ordered Mg0.25Cd0.75S (C2221) by ML-hybrid DFT (HSE06) -> high-frequency dielectric constant ε∞ 4.78
Pd6Sn2O2(O2)3 (I-42m) by ML-r2SCAN+rVV10 -> enthalpy of formation -0.76 eV per atom
Ag2PtS3 (Cmc21), interstitial Ag (Ag_i) diffusion, ion charge: 1, path: the easiest by ML-r2SCAN on a learned potential's paths -> migration energy barrier 0.12 eV
PSe2 in bilayer form by ML-r2SCAN+rVV10 (remark: this method failed a lab check) -> work of adhesion 0.276 J m⁻²
monolayer MoSe2 on Pd(100) by ML-r2SCAN+rVV10 with HSE06 band edges (remark: this method failed a lab check) -> n-SBH 0.99 eV
(001) Cd5Po4Se surface (P1) by ML-r2SCAN+rVV10 -> ionization energy 5.27 eV
Sr2PbAlF9 (P-1) by ML-r2SCAN+rVV10 -> predicted bandgap 6.28 eV
Bi2SeS2 (C2/c) by ML-r2SCAN+rVV10 -> modulus of elasticity in shear 13.8 GPa
HfZrO4(001) [P-1] [baddeleyite (001)] with a HfZrO4(001) [P21] [ferroelectric hafnia (100)] overlayer by ML-r2SCAN+rVV10 with HSE06 band edges -> ΔEv (film relative to the substrate) -0.15 eV
LiZn2InS4 (Pmn21) by ML-DFT (r2SCAN) (remark: without LO-TO splitting) -> ω_max(Γ) 390 cm-1
K2Ge4O7 (P-3m1), O self-interstitial by ML-r2SCAN with HSE06 band edges (remark: further charges may be stable) -> (+/0) donor level above the valence band 0.93 eV
Ca3Ag4Si4 (Immm) by ML-DFT (r2SCAN) -> plasma frequency 4.20 eV
Ti3VC3 (Cmcm) by ML-DFT (r2SCAN) -> unscreened plasma frequency ωp from the r²SCAN functional 2.67 eV
Ta-Fe-Zr-W amorphous alloy (14 at.% Fe, 14 at.% Zr and 6 at.% W, balance Ta) by ML-DFT (r2SCAN) (remark: a learned potential made the glass) -> formation energy per atom 0.18 eV per atom
Rb3Y3ThSe8 (P21) by ML-r2SCAN+rVV10 -> enthalpy of formation -2.02 eV per atom
K6Rb2TlIrPb3F24 (P-1) by ML-DFT (r2SCAN) -> hole eff. mass 25.3 m₀
PbTiO3/BaSnO3 heterostructure, strained to BaHf0.25Ti0.75O3 (001) by an ML model of a dielectric-dependent hybrid+SOC (remark: this method failed a lab check) -> ΔEv (PbTiO3 relative to BaSnO3) 1.65 eV
AgGaSi2As4 (I-4), neutral Ag-site vacancy, Ag-rich limit by ML-r2SCAN+rVV10 -> ΔEf 0.47 eV
K2Rb2SrSb2 (R-3m) by ML-hybrid DFT (HSE06) -> predicted bandgap 1.08 eV
BaSnO3(110) [Pm-3m] with a BN(100) [F-43m] overlayer by ML-r2SCAN+rVV10 with HSE06 band edges -> ΔEv (BN relative to BaSnO3) 1.58 eV
Hf2Ge3 (Pmmn), (001) surface by ML-DFT (r2SCAN) -> work function 4.66 eV
Zn0.8125Cd0.1875S0.125Te0.875/AlAs0.3125Sb0.6875 on GaSb(110) by ML-HSE06+SOC (remark: this method failed a lab check) -> ΔEv (Zn0.8125Cd0.1875S0.125Te0.875 relative to AlAs0.3125Sb0.6875) -0.39 eV
Sr3Pd4Cu2As2 (P-3m1) by ML-DFT (r2SCAN) -> plasma frequency 3.73 eV
Hf2ZnNi3Ir13Pt3 (P1) by ML-DFT (r2SCAN) -> predicted bandgap 0.00 eV
BaLa2ZnSe5 (I4/mcm) by ML-r2SCAN+rVV10 -> enthalpy of formation -2.02 eV per atom
amorphous lanthanum aluminum silicon oxide (Al/(La+Al+Si) = 0.3, Si/(La+Al+Si) = 0.26) by an ML model of a learned potential -> ρ_mass 4.48 g cm⁻³
BeZnSe2 (Pmn21), Se-on-Zn antisite defect by ML-DD-RSH-CAM (remark: further charges may be stable) -> (+/0) donor level above the valence band 0.76 eV
ordered Sr0.5Ca3.5SnAsAu (P1) by ML-GW (G0W0 from r2SCAN) -> predicted bandgap 1.13 eV
GaAs1−xPx (x = 0.625)/InP heterostructure, strained to InAs (001) by ML-HSE06+SOC (remark: this method failed a lab check) -> ΔEv (GaAs0.375P0.625 relative to InP) 0.49 eV
CuGeB2O6 (I-42d), at 300 K by ML-DFT (r2SCAN) -> isotopically pure κph 11.8 W/mK
amorphous Ge43Si16Se31As10 by ML-hybrid DFT (HSE06) (remark: a learned potential made the glass) -> predicted band gap Eg excluding band-tail states 1.69 eV
Al0.5625Ga0.4375As0.9375Sb0.0625/AlAs0.5P0.5 on GaAs(001) by ML-HSE06+SOC (remark: this method failed a lab check) -> ΔEv (Al0.5625Ga0.4375As0.9375Sb0.0625 relative to AlAs0.5P0.5) 0.59 eV